Estimated by a model fitted to DFT

Fm-3m HfC(100) on Fm-3m Rb2SnCl6(100) by ML-estimated r2SCAN+rVV10 (remark: this method failed a lab check: work of separation) → work of separation 0.3 J/m²
Ni3C (01-12) [R-3c]/AlN (10-10) [P63mc] interface by ML-estimated r2SCAN+rVV10 (remark: this method failed a lab check: work of separation) → work of separation 2.6 J/m²